These calculated values have been blurred a little, so none is exact

compound  symmetry  system  method  remark  Em in the (0 1 0) plane [eV]
HfO2  Pca21  Zr migration by the vacancy mechanism, polar orthorhombic, on Hf's site, paired with a vacancy of Hf, charge -4  approximate HSE06  The r2SCAN search in 96 sites also met a path whose top is at only about 2.3 eV  2.55